Learned estimates of DFT results for possibly hypothetical materials (not first-principles results):

Mn16Na7O32 (I-42m)
functional: ML-r2SCAN
bulk modulus: 114 GPa

ZnBe2S3 (P4_2/mmc)
functional: ML-r2SCAN
electronic permittivity by r2SCAN: 5.07

MoCs2O3S (C2/m)
functional: ML-r2SCAN
predicted band gap: 3.54 eV

ZnCu4Pt3(1 2 3) slab (Pmmm)
functional: ML-BEEF-vdW, on RPBE's structures
adsorption energy of S by BEEF-vdW: -1.30 eV

amorphous Se0.96Ga0.04
functional: ML-r2SCAN with HSE06's shift
remark: a learned potential made the glass; this method failed a lab check
predicted Tauc gap: 1.42 eV

amorphous SiO2/HfO2 with an oxide layer of 50% Ga and 50% Ce, at 3.6×10¹⁴ cations/cm²
functional: ML-r2SCAN
remark: a learned potential made the glass; this method failed a lab check; the HfO2 is largely crystalline
threshold shift: -0.281 V

GeB4Se4 (I-4), (110) surface
functional: ML-r2SCAN+rVV10
surface energy: 0.80 J/m2

YV–a-ZrO2 interface
functional: ML-r2SCAN
remark: a learned potential made the glass
unrelaxed work of separation: 4.23 J/m²

Mg(0001) on MoB(110)
functional: ML-r2SCAN+rVV10
remark: this method failed a lab check
work of separation: 2.36 J/m²

Lu2PSe(1 0 0) slab (P4/mmm)
functional: ML-r2SCAN+rVV10
work function: 2.95 eV

amorphous Zr0.77Ge0.19Bi0.04O1.98
functional: ML-r2SCAN+rVV10
remark: a learned potential made the glass
density: 5.43 g/cm³

Zr6Hf2C7(1 1 0) slab (P4_332)
functional: ML-r2SCAN
surface energy: 2.38 J/m2

MgAg2SiSe3S (Cm)
functional: ML-r2SCAN
hole mass: 0.98 m_e

Sr2Mn2Sb2O (P63/mmc)
functional: ML-r2SCAN+rVV10
hole mass: 0.58 m_e

junction between CaZrO3 and BaZrO3, strained to Y0.5Bi0.5ScO3 (001)
functional: an ML model of a dielectric-dependent hybrid + spin-orbit coupling
remark: this method failed a lab check
hole barrier from the first layer into the second: -0.03 eV

Al0.75Ga0.25As/GaAs0.5625P0.4375 on GaAs(001)
functional: ML-HSE06 + spin-orbit coupling
remark: this method failed a lab check
electron barrier from the first layer into the second: 0.03 eV

VIr/AlN(10-10) Schottky junction
functional: ML-r2SCAN with HSE06 band edges
remark: this method failed a lab check
electron barrier: 2.80 eV

Rh3Pd3Ga9Al4Ti3 (P2/c)
functional: ML-r2SCAN
plasma frequency: 2.66 eV

amorphous La0.54Hf0.3Zr0.16O1.73
functional: ML-r2SCAN
remark: a learned potential made the glass
static dielectric constant: 23.6

sodium dichromate (Na2Cr2O7) (Cmc2_1)
functional: ML-r2SCAN
static permittivity: 7.0

YSb(100) on a ZnTe(110) substrate
functional: ML-r2SCAN+rVV10 with HSE06 band edges
remark: this method failed a lab check
electron barrier: 1.14 eV

junction between β-Al0.75In0.5Ga0.75O3 and β-In0.25Al0.75GaO3, strained to β-Al1.5In0.5O3 (010)
functional: an ML model of a dielectric-dependent hybrid + spin-orbit coupling
remark: this method failed a lab check
hole barrier from the first layer into the second: 0.03 eV

amorphous Te0.81P0.15Al0.04
functional: ML-r2SCAN+D3
remark: a learned potential made the glass
predicted gap without tail states: 0.86 eV

amorphous Si65La35 oxynitride with 6% N
functional: ML-HSE06
remark: a learned potential made the glass
predicted gap with tail states: 5.15 eV